Predictions of a model fitted to DFT for known or invented materials (not simulated directly).

[ML-DD-r2SCANH with spin-orbit coupling] NbO₂Cl (space group No. 62): estimated energy band gap = 4.50 eV
[ML-r2SCAN with HSE06 band edges] Ge7Si9 (space group Pm), Sb on Ge's site (remark: further charges may be stable): ε(+1/0) − E_v = 0.95 eV
[ML-HSE06 hybrid DFT] La6BiAs4 (space group Cmcm): estimated energy band gap = 0.00 eV
[ML-r2SCAN meta-GGA] Ti₆SnO₂N₃ (space group No. 12): estimated energy band gap = 0.00 eV
[ML-r2SCAN meta-GGA] ZnTa2O6 (space group P321), at 300 K: lattice thermal conductivity κ_pure of isotopically pure material = 4.9 W m-1 K-1
[ML-r2SCAN meta-GGA] CaIr₂C₁₀(100) slab (space group No. 63): specific surface energy = 0.77 J m-2
[ML-r2SCAN and r2SCAN+rVV10] Li₃NbSe₄ (space group No. 215): static k value = 4.47
[ML-r2SCAN meta-GGA] CaLaO2I (space group P21/m): static k value = 12.1
[ML-r2SCAN+rVV10] amorphous As38Ge39Te23 (remark: a learned potential made the glass): Young's modulus of elasticity = 36.5 GPa
[ML-r2SCAN meta-GGA] CdAg₈Au₇(101̄1) slab (space group No. 194): vacuum work function = 4.56 eV
[ML-HSE06+SOC] InₓGa₁₋ₓAs (x = 0.625)/InₓGa₁₋ₓSb (x = 0.0625) heterostructure (substrate: InP(001)) (remark: this method failed a lab check): valence band discontinuity ΔE_v (positive if higher in In₀.₆₂₅Ga₀.₃₇₅As) = -0.84 eV
[ML-r2SCAN+U] FeAl₂(PO₄)₃ (space group No. 5), neutral point defect V_O, O-rich: E_form = 4.43 eV